Learned estimates of DFT results for possibly hypothetical materials:

Calculations on KNb0.5Sb0.5O3/SrHf0.25Ti0.75O3 on Ca0.5Pb0.5HfO3(001) with an ML model of a dielectric-dependent hybrid + SOC (remark: this method failed a lab check) yield a hole barrier from the first layer into the second of -0.37 eV. With an ML model of a dielectric-dependent hybrid + SOC, we obtain for the BaHf₀.₇₅Sn₀.₂₅O₃–YGaO₃ heterointerface, strained to PbSnO₃ (001) (remark: this method failed a lab check) a hole barrier from the first layer into the second of -0.48 eV. Calculations on the SrHfO₃–SrHfO₃ heterointerface, strained to SrTiO₃ (001) with an ML model of a dielectric-dependent hybrid + SOC (remark: this method failed a lab check) yield a hole barrier from the first layer into the second of 0.04 eV. With an ML model of a dielectric-dependent hybrid + SOC, we obtain for the KTa₀.₇₅Nb₀.₂₅O₃–BaSnO₃ heterointerface, strained to KNbO₃ (001) (remark: this method failed a lab check) a hole barrier from the first layer into the second of 0.37 eV.